Properties predicted by machine learning for possibly hypothetical materials (not simulated directly):

formula  space group  case  functional  result
Rb2ZnCl4(001)/Sn2S3(001)  -  -  ML-r2SCAN+rVV10 with HSE06 band edges  VBO (film − the substrate) -2.29 eV
Ca4C7  P21/c  -  ML-r2SCAN meta-GGA  me* 0.90 mₑ
Rb3Al4AsS6  R3  temperature: 300  ML-r2SCAN meta-GGA  κL (avg., isotopically pure, 300 K, r2SCAN-BTE) 0.97 W/(m·K)
PmIr4Hg  F-43m  -  ML-r2SCAN, quasi-harmonic to first order  αV/3 at room temperature (r2SCAN) 9.1 ×10⁻⁶ K⁻¹